formula; symmetry; theory; interband contribution to ε2 at 1.5 eV
La4Al4Te4Rh10S; C222; ML-r2SCAN+rVV10; 21
TiIn4SnB3Au; I4/mmm; ML-DFT (r2SCAN); 37
Ba2Sc2Zn3; C2/m; ML-DFT (r2SCAN); 19
BaNi2Bi2; P4/nmm; ML-DFT (r2SCAN); 12
Lu4Cu5P6; P4/n; ML-DFT (r2SCAN); 13
Sn5S7; C2/m; ML-DFT (r2SCAN); 5.5
CuAu5Cr6; I4/mmm; ML-DFT (r2SCAN); 20
Y2MnRh; Fm-3m; ML-DFT (r2SCAN); 15
HgWPd6; P4/mmm; ML-DFT (r2SCAN); 51
BiRuTa4; Pmma; ML-DFT (r2SCAN); 30
GaCo6Au; P-3m1; ML-DFT (r2SCAN); 25
Ba3Mg6Pd4Au8; Cmcm; ML-DFT (r2SCAN); 20
NdMg2Ag; Fm-3m; ML-DFT (r2SCAN); 19
HfZr4N4; I4/m; ML-DFT (r2SCAN); 29
La2Mg16Ni; R3m; ML-DFT (r2SCAN); 33
Zr5GaSb3; P63/mcm; ML-DFT (r2SCAN); 28